Estimates, from a fitted model

We study SrScSi4N7 (No. 186), whose ML-estimated lattice constant c is 10.27 ångströms.
Among its properties, AsCl5 (arsenic pentachloride) has an ML-estimated melting temperature T_m of 260 kelvins.
SmAsSe3 has an ML-estimated bandgap that is 1.4 eV.
Key facts about NaOsS3 (No. 62)
• ML-estimated bulk modulus: 39.1 gigapascals
Regarding MgSn6O6, its ML-estimated Debye temperature Θ_D is 315 K.
Reminder to self: ML-estimated highest phonon frequency of AgAsC = 1297 cm⁻¹.
The accepted ML-estimated Debye temperature of MgGa2Te4 is 180 K.
The ML-estimated energy gap of Cs4GeO4 is 4.06 electronvolts.
Here, Bi0.4Y0.6VO4 has an ML-estimated high-frequency dielectric constant of 4.92.
Bear in mind that GdBiSe3 has an ML-estimated bandgap of 0.59 electron volts.
As a reference point, Cs0.95Rb0.05IO2F2 has an ML-estimated band-gap energy of 4.88 electron volts.
The ML-estimated bandgap of Gd2FeCr0.3Se0.7O6 is generally given as 2.3 eV.
Y4Ti2Zn9B6O28? ML-estimated bandgap is 4.05 eV.
Bi2Si2O7 sample notes — ML-estimated thermal conductivity λ should be 1.6 W/(m K).
Right, the ML-estimated indentation hardness of Cu2KS3 is 1.50 gigapascals.
Working with Y0.8La1.2O3? Remember its ML-estimated fundamental gap is 5.22 electron volts.